Estimates, from a fitted model

# ML-estimated Debye temperature [K]; ML-estimated formation enthalpy [eV/atom]
YbGa3: 260, -0.47
Ni3Au: 317, 0.00
MgOs4As3: 280, -0.11
Ag2Ge2Sb2S: 190, -0.08
KTa4Cu3O12: 416, -2.47
Ca0.52Sr0.48Pd3Si: 247, -0.78
Cd5In2Te8: 154, -0.46
Al0.8Sn0.2N: 718, -1.23